Machine-learning estimates, not calculations

diamond cubic silicon [Fd-3m, no. 227], vanadium at an interstitial site neighboring a substitutional N dopant by ML-estimated HSE06 => pair binding energy for (N_Si–vanadium_i)^{+} from N_Si^{0} + vanadium_i^{+} (positive if bound) 1.89 eV
rhombohedral lanthanum aluminate, Ni at an interstitial site neighboring In on the Al site by surrogate HSE06 => pair binding energy for neutral defects (positive if bound) 0.2 eV
alpha-quartz SiO2 [P3221], Y on Si's site next to interstitial Na by ML-HSE06 => pair binding energy for neutral defects (positive if bound) 6.87 eV
2H-molybdenum disulfide [P63/mmc, no. 194], vanadium at an interstitial site neighboring F on the S site by ML-HSE06 => pair binding energy for neutral defects (positive if bound) 1.15 eV
baddeleyite-type hafnium oxide, Sc on the Hf site neighboring N on the O site by ML-predicted HSE06 => pair binding energy for EF at midgap (positive if bound) -0.4 eV
monoclinic zirconia, O interstitial neighboring N on the O site by ML-estimated HSE06 => pair binding energy for (N_O–O_i)^{3-} from N_O^{-} + O_i^{2-} (positive if bound) -0.28 eV
zinc-blende silicon carbide, O on the Si site neighboring B on the C site by ML-estimated HSE06 => pair binding energy for neutral defects (positive if bound) 2.81 eV
Si2N2O [Cmc21], Sn on Si's site next to Y on Si's site by estimated HSE06 => pair binding energy for neutral defects (positive if bound) 0.28 eV
anatase titanium dioxide [I41/amd, no. 141], Ni at an interstitial site neighboring Ni at an interstitial site by surrogate HSE06 => pair binding energy for (Ni_i–Ni_i)^{+} from Ni_i^{0} + Ni_i^{+} (positive if bound) 0.17 eV
bixbyite In2O3 [Ia-3], B on In's site next to Sb on In's site by surrogate HSE06 => pair binding energy for EF at midgap (positive if bound) 0.31 eV
zinc-blende indium phosphide [F-43m, no. 216], F at an interstitial site neighboring F on the P site by estimated HSE06 => pair binding energy for (F_P–F_i)^{+} from F_P^{2+} + F_i^{-} (positive if bound) 2.04 eV
cubic aluminum arsenide, Cu at an interstitial site neighboring Ag on the Al site by estimated HSE06 => pair binding energy for (Ag_Al–Cu_i)^{+} from Ag_Al^{0} + Cu_i^{+} (positive if bound) 0.4 eV
wurtzite AlN [P63mc], vacancy of N next to interstitial C by ML-HSE06 => pair binding energy for (Va_N–C_i)^{2+} from Va_N^{+} + C_i^{+} (positive if bound) 1.69 eV
h-boron nitride [P63/mmc, no. 194], vacant B site neighboring Ta on the B site by ML-estimated HSE06 => pair binding energy for neutral defects (positive if bound) 5.96 eV
α-Al2O3 [R-3c], Be on Al's site next to Na on Al's site by ML-predicted HSE06 => pair binding energy for (Be_Al–Na_Al)^{3-} from Be_Al^{-} + Na_Al^{2-} (positive if bound) -0.78 eV
monoclinic IGZO [P2/m, no. 10], vacant In site neighboring Zr on the Zn site, ordered alloy by estimated HSE06 => pair binding energy for (Zr_Zn–Va_In)^{2+} from Zr_Zn^{2+} + Va_In^{0} (positive if bound) 0.28 eV